Estimates, from a fitted model

# ML-estimated phonon thermal conductivity [W m⁻¹ K⁻¹]; ML-estimated total thermal conductivity [W/(m K)]
Sb6NiOs | 2.6 3.2
SrMg₂P₂ | 6.4 6.9
KHg0.9In0.1 | 0.46 4.1
Nb₀.₈CoSb₀.₃As₀.₇ | 5.3 5.1
Nb₂V | 20 24
Cr0.53Fe0.47As2 (space group Pnnm) | 7.0 4.1
BaBe₂Sb₂ | 4.7 3.9
Cu₀.₀₁Bi₁.₉₄Sb₀.₀₆TeSe₂ | 0.71 0.77
Ca₀.₉₈Fe₃.₇₆Os₀.₂₄Bi₁₂.₀₈ | 0.8 1.2
La₂Fe₂S₄.₉₄Se₀.₀₆ (space group Cmc2₁) | 1.7 1.4